Q: What does ML-r2SCAN meta-GGA give for the (010) facet of monoclinic KVO$_{2}$(TeO$_{4}$)·H$_{2}$O [P2$_{1}$/c]?
A: The surface energy σ is 0.33 J m-2.

Q: What does ML-r²SCAN+rVV10 give for triclinic zinc hexafluoroarsenate [P$\bar{1}$] (300 K)?
A: The isotopically pure κ$_{ph}$ is 1.62 W/(m·K).

Q: What does ML-r²SCAN+rVV10 with HSE06 band edges give for 1L ZrS$_{2}$ supported on Mo (110) (remark: this method failed a lab check)?
A: The Schottky barrier to the conduction band is 0.55 eV.

Task: estimate the ML-HSE06 hybrid DFT result for cubic magnesium selenide [F$\bar{4}$3m].
Answer: clamped-ion dielectric permittivity ε(∞) 4.20